| crystal | space group | case | method | remark | result |
|---|---|---|---|---|---|
| P-3m1 Nd2O3(0001) on P63/mmc Ta4AlC3(0001) | - | - | ML-r2SCAN+rVV10 | this method failed a lab check | ideal work of separation (W_sep) 2.2 J/m^2 |
| Pb3Ba(110) surface | Pm-3m, cubic | - | ML-r2SCAN | - | specific surface energy 0.5 J/m^2 |
| CuMnSrAs2 | I-4m2, tetragonal | - | ML-r2SCAN | - | plasma frequency 3.0 eV |
| Hf6NaN7 | P-3m1, trigonal | N_i migration, path: the easiest | ML-r2SCAN on a learned potential's paths | - | Em 1.5 eV |
| AgFe2Sc5 | I4/mcm, tetragonal | - | ML-r2SCAN | - | plasma frequency 1.9 eV |
| Cu4Co3RhO8 | R-3m | - | ML-r2SCAN+U and HSE06 | - | static dielectric constant κ 9 |
| PdBa6As2 | Amm2, orthorhombic | - | ML-HSE06 | - | estimated band gap 0.0 eV |
| K7O2Cl3 | P-1 | - | ML-r2SCAN+rVV10 | - | mh* 6 m0 |
| Mo(110) on YF3(010) (β-YF3 structure) | - | - | ML-r2SCAN+rVV10 with HSE06 band edges | - | n-type Schottky barrier 3.4 eV |
| glassy Sn19Zn12.4In7.4O61.3 | - | - | ML-r2SCAN+rVV10 | a learned potential made the glass | mass per unit volume 6.4 g/cm³ |
| Ti2ZnMgO6(110) surface | C2/c, monoclinic | - | ML-r2SCAN | - | specific surface energy 0.9 J/m^2 |
| CuTiGeSi | P4/nmm, tetragonal | - | ML-r2SCAN+rVV10 | - | estimated band gap 0.0 eV |
| MgAgGe3N5 | P222_1, orthorhombic | - | ML-r2SCAN | - | E_f -0.2 eV/atom |
| glassy Si19.8La9.7B6.5O64 | - | - | ML-r2SCAN+rVV10 | a learned potential made the glass | elastic modulus 63 GPa |
| C7H4CdN4O3 | P-1, triclinic | - | ML-r2SCAN | without LO-TO splitting | highest phonon wavenumber at q = 0 (without LO–TO splitting) 3265 1/cm |
| FePd(001)/K2Te(110) interface | - | - | ML-r2SCAN+rVV10 with HSE06 band edges | this method failed a lab check | n-type Schottky barrier 0.5 eV |